# Properties predicted by machine learning for known or invented materials (not first-principles results)

[ML-r²SCAN with HSE06 band edges] ScAu/AlGaN2(0001) contact (remark: this method failed a lab check): Schottky barrier Φn = 1.63 eV
[ML-r²SCAN with HSE06 band edges] Ni4B3/ZnO(0001) contact (remark: this method failed a lab check): Schottky barrier Φn = -0.31 eV
[ML-r²SCAN with HSE06 band edges] Ti3Ir on AlN(0001) (remark: this method failed a lab check): Schottky barrier Φn = 2.74 eV
[ML-r²SCAN with HSE06 band edges] Pd3Sn/ZnO(000-1) contact (remark: this method failed a lab check): Schottky barrier Φn = 0.44 eV
[ML-r²SCAN with HSE06 band edges] VNi3/β-Ga2O3(-201) contact (remark: this method failed a lab check): Schottky barrier Φn = -0.02 eV
[ML-r²SCAN with HSE06 band edges] AuSn/ZnS(001) contact (remark: this method failed a lab check): Schottky barrier Φn = 1.55 eV
[ML-r²SCAN with HSE06 band edges] TiC/SiGe(110) contact (remark: this method failed a lab check): Schottky barrier Φn = 0.59 eV
[ML-r²SCAN with HSE06 band edges] Er2Pt/Ge(100) contact (remark: this method failed a lab check; 4f levels left out): Schottky barrier Φn = 0.23 eV
[ML-r²SCAN with HSE06 band edges] Cr3Ge/β-Ga2O3(001) contact (remark: this method failed a lab check): Schottky barrier Φn = 0.70 eV
[ML-r²SCAN with HSE06 band edges] Mo3Ga/AlGaN2(0001) contact (remark: this method failed a lab check): Schottky barrier Φn = 1.54 eV
[ML-r²SCAN with HSE06 band edges] MgAu on 4H-SiC(000-1) (remark: this method failed a lab check): Schottky barrier Φn = 1.99 eV
[ML-r²SCAN with HSE06 band edges] TaV2 on Si(001), with segregated Ga (remark: this method failed a lab check): Schottky barrier Φn = 0.49 eV
[ML-r²SCAN with HSE06 band edges] MgPd/SiGe(100) contact (remark: this method failed a lab check): Schottky barrier Φn = 0.65 eV
[ML-r²SCAN with HSE06 band edges] ZrNi2Si2/AlGaAs2(001) contact (remark: this method failed a lab check): Schottky barrier Φn = 0.97 eV
[ML-r²SCAN with HSE06 band edges] Co2B/CdTe(001) contact (remark: this method failed a lab check): Schottky barrier Φn = 0.48 eV
[ML-r²SCAN with HSE06 band edges] ZrSi2/GaN(0001) contact (remark: this method failed a lab check): Schottky barrier Φn = 0.53 eV